formula & space group & method & remark & highest zone-center phonon frequency [cm-1] \\
\hline
Ru$_2$Co$_2$Ca$_8$O$_{13}$ & C2/m & ML-r²SCAN+U & without LO-TO splitting & 649 \\
Ga$_2$NbZrF$_{12}$ & P2$_1$/c & ML-r²SCAN0 & without LO-TO splitting & 704 \\
SiTa(PO4)3 & Pbam & ML-r2SCAN & without LO-TO splitting & 1347 \\
AgIn$_2$NaGe$_2$Se$_8$ & I-4 & ML-r²SCAN+rVV10 & without LO-TO splitting & 281 \\
BiMn$_2$SbO$_6$ & P2$_1$/c & ML-r²SCAN+U & without LO-TO splitting & 667 \\
Y$_2$SrPo$_4$ & I-42d & ML-r²SCAN+rVV10 & without LO-TO splitting & 146 \\
eta-Fe$_5$Si$_3$ & - & ML-r2SCAN & without LO-TO splitting & 460 \\
PrRbSe$_2$ & R-3m & ML-r²SCAN+rVV10 & without LO-TO splitting & 172 \\
GaV$_2$C MAX phase & - & ML-r2SCAN & without LO-TO splitting & 688 \\
Ta$_2$PO$_6$ & C2/m & ML-r²SCAN+U & without LO-TO splitting & 977 \\
Ca$_5$GeP$_2$ & Cmce & ML-r2SCAN & without LO-TO splitting & 312 \\
LiGa$_2$O$_5$Tb & Pbam & ML-HSE06 & without LO-TO splitting & 788 \\
BiPSe$_3$ & R3c & ML-r2SCAN & without LO-TO splitting & 400 \\
ZnCdMg$_{14}$O$_{16}$ & P2$_1$2$_1$2 & ML-r²SCAN+rVV10 & without LO-TO splitting & 649 \\
V$_3$Ba$_2$O$_8$ & P1 & ML-r²SCAN+U & without LO-TO splitting & 814 \\
Sn$_2$Hg$_3$Cs$_2$S$_8$ & P-1 & ML-r²SCAN+rVV10 & without LO-TO splitting & 382 \\
PbMoSr$_2$O$_6$ & P1 & ML-r2SCAN & without LO-TO splitting & 780 \\
MgLa$_4$Si$_3$O$_{13}$ & P6$_3$ & ML-r2SCAN & without LO-TO splitting & 1009 \\
Na$_2$FeN$_2$O$_6$Cl$_2$ & P-4 & ML-r2SCAN & without LO-TO splitting & 1504 \\
CaCeC$_2$O$_6$F & R-3m & ML-r²SCAN+U & without LO-TO splitting & 1483 \\
TiMgTeO$_6$ & P312 & ML-r²SCAN+U & without LO-TO splitting & 715 \\
Ge$_4$H$_{18}$S$_{12}$N$_2$O$_9$ & P-1 & ML-r²SCAN+D4 & without LO-TO splitting & 3699 \\
ZnAl2S4 & Pca21 & ML-r2SCAN & without LO-TO splitting & 494 \\
FeCrTiO6 & P21/m & ML-r²SCAN+U & without LO-TO splitting & 834 \\